Formula & Symmetry & System & Functional & Remark & Result \\
\hline
KO4SbSr & No. 63 & - & ML-r2SCAN shifted to the HSE06 gap & - & ideal PCE at 0.5 μm absorber thickness (direct transitions only) 0.0 % \\
Ba2O6TeW & No. 225 & at a temperature of 300 K & ML-r2SCAN+U & - & thermal-conductivity-weighted median phonon lifetime 1.92 ps \\
C10H6Cl4GaCoS2 & No. 2 & - & ML-r2SCAN+rVV10 shifted to the HSE06 gap & - & birefringence at 589 nm 0.252 \\
PdW2 & No. 164 & - & ML-r2SCAN meta-GGA & - & density of states at the Fermi energy 0.61 per eV per atom \\
GeNa2OSSe & No. 12 & - & ML-r2SCAN+rVV10 shifted to the HSE06 gap & - & n(0) 1.96 \\
Bi2HfS5 & No. 63 & - & ML-r2SCAN+rVV10 & - & estimated direct band gap with SOC 1.22 eV \\
Bi2F4Te & No. 136 & - & ML-r2SCAN meta-GGA & - & estimated lowest direct bandgap 1.25 eV \\
BaMgGe2W2O12 & P2/c & - & ML-r2SCAN meta-GGA & - & splitting between the lowest and second-lowest conduction bands 0.05 eV \\
BiMnNi & No. 62 & - & ML-r2SCAN meta-GGA & - & atomisation energy per atom 3.44 eV per atom \\
Pb3ZnO4 & P1 & - & ML-r2SCAN meta-GGA & - & B 23 GPa \\
Ga0.5625In0.4375As/AlSb heterostructure grown on GaSb(001) & - & - & ML-HSE06 + spin-orbit coupling & - & estimated band gap of AlSb 1.46 eV \\
BCu2Mg2Pd4 & No. 115 & - & ML-r2SCAN meta-GGA & - & solar absorptance of an opaque sample 34.2 % \\
As2B4Cl4H14Sn & No. 14 & - & ML-r2SCAN + spin-orbit coupling & - & spin splitting of the conduction band 0.0 meV \\
H16C23N6 & No. 1 & - & ML-HSE06 hybrid DFT & - & estimated lowest direct bandgap 2.19 eV \\
Al3AuIr2Zr3 & No. 189 & - & ML-r2SCAN meta-GGA & - & best-axis ρλ 9.4 ×10⁻¹⁶ Ω m² \\
Al4Au3MgY2 & No. 115 & - & ML-r2SCAN meta-GGA & - & elastic constant C11 147 GPa \\
GdO6Ti2Tl & No. 26 & at a temperature of 300 K & ML-r2SCAN meta-GGA & - & thermal-conductivity-weighted median phonon lifetime 2.97 ps \\
F5KSbTl & No. 63 & - & ML-r2SCAN meta-GGA & - & estimated direct band gap with SOC 4.59 eV \\
ordered Cs0.5K0.5CdP & No. 147 & - & ML-r2SCAN shifted to the HSE06 gap & - & estimated energy difference ΔE (absorption onset minus band gap) 0.047 eV \\
WTc7N4 & R3m & - & ML-r2SCAN meta-GGA & - & magnetic moment 0.000 μ_B/atom \\
Ba4Ca3 & No. 139 & - & ML-r2SCAN meta-GGA & - & interband imaginary permittivity ε″ at 5 eV 1.71 \\
Al2Fe2Co3Si4 & Ccce & - & ML-r2SCAN meta-GGA & - & universal anisotropy factor AU 0.105 \\
AuIn2Rh & No. 123 & - & ML-r2SCAN meta-GGA & - & R at λ = 633 nm 58.5 % \\
As2S3 & No. 2 & Sn dopant on an As site & ML-r2SCAN+rVV10 with HSE06 band edges & further charges may be stable & Ec − ε(0/−) 1.78 eV \\
Ti3RhGe2 & Immm & - & ML-r2SCAN meta-GGA & - & interband imaginary permittivity ε″ at 1 eV 34.2 \\
Rh4Sn4YZr & No. 123 & - & ML-r2SCAN meta-GGA & - & energy of the lowest-lying plasmon 14.7 eV \\
Br6OPb4 & No. 19 & - & ML-r2SCAN meta-GGA & - & maximum thickness-shear-mode (TSM) coupling coefficient k² 0.7 % \\
AlBaH4I & No. 12 & - & ML-r2SCAN shifted to the HSE06 gap & - & νd 24.0 \\
B4F4S3Se & No. 146 & - & ML-r2SCAN meta-GGA & - & electronic polarizability volume 20.3 Å³ per formula unit \\
Mg7NiO8 & No. 166 & - & ML-r2SCAN+U shifted to the HSE06 gap & - & estimated energy difference ΔE (absorption onset minus band gap) 0.160 eV \\
CuMnNiZn & No. 35 & - & ML-r2SCAN meta-GGA & - & interband imaginary permittivity ε″ at 3 eV 11.8 \\
MnO8S2Sr & No. 148 & - & ML-r2SCAN+U shifted to the HSE06 gap & - & α_dir(589 nm) 0.0 per μm \\